A fitted model's guesses for known or invented materials (not simulated directly).

We ran ML-r2SCAN on the Re3Pb/amorphous silica interface (remark: a learned potential made the glass; this method failed a lab check) and found that its eWF is 4.23 eV.
When the Au3Re/amorphous silica interface is calculated with ML-r2SCAN (remark: a learned potential made the glass; this method failed a lab check), the eWF is 4.64 eV.
We ran ML-r2SCAN on the crystalline Mo3Lu/amorphous hafnium oxide interface, interfacial oxygen 4.5 nm⁻² (remark: a learned potential made the glass; this method failed a lab check) and found that its eWF is 3.77 eV.
We ran ML-r2SCAN on Rh3Au on amorphous HfO2 (remark: a learned potential made the glass; this method failed a lab check) and found that its eWF is 4.79 eV.
We ran ML-r2SCAN on the RuW/amorphous hafnium silicate interface (remark: a learned potential made the glass; this method failed a lab check) and found that its eWF is 4.38 eV.
When the Ti3Zr/amorphous silica interface is calculated with ML-r2SCAN (remark: a learned potential made the glass; this method failed a lab check), the eWF is 3.72 eV.
We ran ML-r2SCAN on the WCa/amorphous silica interface (remark: a learned potential made the glass; this method failed a lab check) and found that its eWF is 3.01 eV.
We ran ML-r2SCAN on the NbSc/amorphous zirconia interface (remark: a learned potential made the glass; this method failed a lab check) and found that its eWF is 3.63 eV.
We ran ML-r2SCAN on the crystalline ScLaBa2/amorphous zirconia interface (remark: a learned potential made the glass; this method failed a lab check) and found that its eWF is 3.51 eV.
When the crystalline ZrWN2/amorphous hafnium oxide interface, interfacial oxygen 7 nm⁻² is calculated with ML-r2SCAN (remark: a learned potential made the glass; this method failed a lab check), the eWF is 4.60 eV.
When the crystalline Ti3ZrN4/amorphous hafnium oxide interface, interfacial oxygen 4.5 nm⁻² is calculated with ML-r2SCAN (remark: a learned potential made the glass; this method failed a lab check), the eWF is 4.66 eV.
We ran ML-r2SCAN on the Co3Pb/amorphous silica interface (remark: a learned potential made the glass; this method failed a lab check) and found that its eWF is 4.11 eV.
We ran ML-r2SCAN on the crystalline HfNbN2/amorphous zirconia interface (remark: a learned potential made the glass; this method failed a lab check) and found that its eWF is 3.82 eV.
We ran ML-r2SCAN on the Cd3Zr/amorphous hafnium silicate interface, interfacial oxygen 2 nm⁻² (remark: a learned potential made the glass; this method failed a lab check) and found that its eWF is 4.18 eV.
We ran ML-r2SCAN on the crystalline Mo3Pd/amorphous hafnium oxide interface, interfacial oxygen 2 nm⁻² (remark: a learned potential made the glass; this method failed a lab check) and found that its eWF is 4.29 eV.
We ran ML-r2SCAN on the crystalline Ti3YC4/amorphous alumina interface (remark: a learned potential made the glass; this method failed a lab check) and found that its eWF is 3.55 eV.
We ran ML-r2SCAN on the Ru3Fe/amorphous zirconia interface (remark: a learned potential made the glass; this method failed a lab check) and found that its eWF is 4.47 eV.
We ran ML-r2SCAN on the crystalline Mo3Ru/amorphous hafnium oxide interface (remark: a learned potential made the glass; this method failed a lab check) and found that its eWF is 4.09 eV.
When crystalline PtTi on amorphous Al2O3 is calculated with ML-r2SCAN (remark: a learned potential made the glass; this method failed a lab check), the eWF is 4.17 eV.
We ran ML-r2SCAN on the largely disordered BeHf/amorphous hafnium oxide interface, interfacial oxygen 4.5 nm⁻² (remark: a learned potential made the glass; this method failed a lab check) and found that its eWF is 3.53 eV.
We ran ML-r2SCAN on the Rh3Bi/amorphous hafnium oxide interface, interfacial oxygen 2 nm⁻² (remark: a learned potential made the glass; this method failed a lab check) and found that its eWF is 4.96 eV.
We ran ML-r2SCAN on the largely disordered Tl3Sc/amorphous zirconia interface, interfacial oxygen 7 nm⁻² (remark: a learned potential made the glass; this method failed a lab check) and found that its eWF is 4.25 eV.
When Hf3Pd on amorphous HfO2 with 2 O/nm² between them is calculated with ML-r2SCAN (remark: a learned potential made the glass; this method failed a lab check), the eWF is 3.52 eV.
When the crystalline Pt3Zn/amorphous zirconia interface is calculated with ML-r2SCAN (remark: a learned potential made the glass; this method failed a lab check), the eWF is 4.98 eV.
When BaTl on amorphous HfO2 with 2 O/nm² between them is calculated with ML-r2SCAN (remark: a learned potential made the glass; this method failed a lab check), the eWF is 3.50 eV.
We ran ML-r2SCAN on the Mg3Al/amorphous zirconia interface (remark: a learned potential made the glass; this method failed a lab check) and found that its eWF is 3.51 eV.
We ran ML-r2SCAN on the Cd3Ta/amorphous zirconia interface (remark: a learned potential made the glass; this method failed a lab check) and found that its eWF is 3.86 eV.
We ran ML-r2SCAN on Be on amorphous ZrO2 (remark: a learned potential made the glass; this method failed a lab check) and found that its eWF is 3.71 eV.
When the WZn/amorphous zirconia interface is calculated with ML-r2SCAN (remark: a learned potential made the glass; this method failed a lab check), the eWF is 3.95 eV.
We ran ML-r2SCAN on the AgSi/amorphous hafnium silicate interface (remark: a learned potential made the glass; this method failed a lab check) and found that its eWF is 4.22 eV.
We ran ML-r2SCAN on the Bi3Cu/amorphous hafnium silicate interface, interfacial oxygen 4.5 nm⁻² (remark: a learned potential made the glass; this method failed a lab check) and found that its eWF is 5.03 eV.
We ran ML-r2SCAN on the crystalline TaWN2/amorphous zirconia interface (remark: a learned potential made the glass; this method failed a lab check) and found that its eWF is 4.40 eV.